Surrogate-model predictions

| Compound | Method | Remark | W_sep [J/m²] |
|---|---|---|---|
| cubic KBr(100) on a cubic BAs(100) substrate | estimated r2SCAN+rVV10 | - | 0.4 |
| AlB2-type YbSi₂(112̄1) on an orthorhombic PtGe(001) substrate | estimated r2SCAN+rVV10 | - | 2.1 |
| fluorite-type PrH₂(110) on a rhombohedral LaAlO₃(101̄4) substrate | estimated r2SCAN+rVV10 | this method failed a lab check: work of separation | 1.7 |
| cubic AlP(110) on a monoclinic Te₂O₅(001) substrate | estimated r2SCAN+rVV10 | - | 1.7 |
| TaN(101̄0) (P6̄m2) on a C15 LuIr₂(110) substrate | estimated r2SCAN+rVV10 | - | 2.9 |
| cubic LaPb₃(110) on a bcc Na(110) substrate | estimated r2SCAN+rVV10 | - | 1 |
| tetragonal Ta₂Si(101) on a fcc Ni(111) substrate | estimated r2SCAN+rVV10 | - | 4.3 |
| hexagonal WC(101̄0) on a cubic AlAs(100) substrate | estimated r2SCAN+rVV10 | this method failed a lab check: work of separation | 2.3 |
| P42/mnm RuO2(110) on Pm-3m CsHgF3(100) | estimated r2SCAN+rVV10 | this method failed a lab check: work of separation | 1.3 |
| B2 TiRe(100) on a cubic Cu₃NbS₄(100) substrate | estimated r2SCAN+rVV10 | this method failed a lab check: work of separation | 2.2 |
| Imm2 Cu2SnTe3(010) on I4/mmm Th2N2Te(103) | estimated r2SCAN+rVV10 | this method failed a lab check: work of separation | 0.7 |
| Pm-3n V3Sb(111) on R-3m RbSmS2(0001) | estimated r2SCAN+rVV10 | this method failed a lab check: work of separation | 0.4 |
| P63mc BeO(11-20) on Fm-3m PbTe(110) | estimated r2SCAN+rVV10 | - | 0.4 |
| cubic SrPd₂(111) on a hexagonal Pd₂Si(112̄1) substrate | estimated r2SCAN+rVV10 | - | 2.4 |
| cubic YZn(111) on a hexagonal ScB₂(101̄1) substrate | estimated r2SCAN+rVV10 | - | 2.9 |
| trigonal CaMg₂Sb₂(101̄1) on a rock-salt MgO(100) substrate | estimated r2SCAN+rVV10 | - | 0.5 |
| δ-ZnCl₂(010) on a cubic RbH(110) substrate | estimated r2SCAN+rVV10 | - | 1.1 |
| rhombohedral Ni₃C(101̄4) on a cubic ZrIr₃(110) substrate | estimated r2SCAN+rVV10 | - | 4.6 |
| cubic TiRu(100) on a cubic AcH₂(110) substrate | estimated r2SCAN+rVV10 | - | 2.5 |
| B2 ErMg(111) on a cubic Li₂Te(111) substrate | estimated r2SCAN+rVV10 | this method failed a lab check: work of separation | 0.9 |
| hexagonal Ta₅N₆(0001) on a trigonal MgO₂H₂(0001) substrate | estimated r2SCAN+rVV10 | this method failed a lab check: work of separation | 2 |
| hexagonal MoC(101̄0) on an orthorhombic CoB(210) substrate | estimated r2SCAN+rVV10 | - | 4.6 |
| orthorhombic FeB(210) on an orthorhombic Ru₂Si(001) substrate | estimated r2SCAN+rVV10 | - | 3.7 |
| C15 LuIr₂(111) on a tetragonal Ta₃B₂(111) substrate | estimated r2SCAN+rVV10 | - | 5.4 |